# Predictions of a model fitted to DFT for possibly hypothetical materials

At the ML-r²SCAN+rVV10 level, BaHf4Te8 (R-3m) shows a density of 6.86 g/cm³.

According to ML-r²SCANh, Al32BiP31 (Cmme) has a density of 2.55 g/cm³.